Machine-learning estimates for materials that may not exist

With ML-DFT (r2SCAN), we obtain for Sb₂TiSe₇ (No. 4) a predicted minimum direct energy gap of 0.72 eV. Calculations on CaSrRaSi₃O₉ (No. 15) with ML-HSEsol yield a predicted minimum direct energy gap of 6.49 eV. Calculations on Na₂CsAsO₄ (No. 121) with ML-r2SCAN+rVV10 yield a predicted minimum direct energy gap of 4.41 eV. With ML-r2SCAN+rVV10, we obtain for Tl₃Ge₂Cl₇ (No. 139) a predicted minimum direct energy gap of 1.27 eV. With ML-DFT (r2SCAN), we obtain for LaTlS₂ (No. 166) a predicted minimum direct energy gap of 2.68 eV. With ML-r2SCAN+rVV10, we obtain for Rb₂Po (No. 225) a predicted minimum direct energy gap of 1.82 eV. Calculations on GeH10C12I5N2Cl (C2/c) with ML-r2SCAN+rVV10 yield a predicted minimum direct energy gap of 1.69 eV. Calculations on Si₁₄H₁₂CdN₆O₂Cl₂ (No. 14) with ML-hybrid DFT (HSE06) yield a predicted minimum direct energy gap of 3.63 eV.